These calculated values have been blurred a little, so none is exact

[approximate HSE06] θ-Al2O3 (C2/m), O vacancy paired with the O vacancy (remark: at or just beyond a band edge in HSE06): energy of the -1/-2 transition below the conduction band bottom = -0.11 eV
[approximate HSE06] HfZrO4 (Pc), C on O's site next to Mg on Hf's site, an ordered alloy: +2/-1 thermodynamic level below the CBM = 1.95 eV
[approximate HSE06] rutile GeO2, nearest-neighbor pair of a V_Ge vacancy and Si substituting for Ge (remark: Si_Ge–v_Ge can rearrange into a lower defect): E_C − ε(-2/-3) = 2.4 eV
[approximate HSE06] hafnon (HfSiO4), N on O's site: +2/+1 level below the conduction band minimum = 6.14 eV